Learned estimates of DFT results for real and hypothetical materials.

Within ML-r2SCAN+rVV10, BiLiBr₄ (P2/c) is found to have a shear modulus of 9 GPa.
Y₄PdZr₅ (P4/mmm) was studied in ML-r2SCAN, where its shear modulus equals 34 GPa.